# Properties predicted by machine learning for real and hypothetical materials

Q: What does ML-r2SCAN give for a-HfSiO$_4$ with a crystalline Hf$_3$YN$_4$ overlayer (remark: a learned potential made the glass; this method failed a lab check)?
A: The gate electrode EWF is 4.5 eV.

Task: estimate the ML-r2SCAN result for a-HfO$_2$ with a Ba$_3$W overlayer (remark: a learned potential made the glass; this method failed a lab check).
Answer: gate electrode EWF 3.3 eV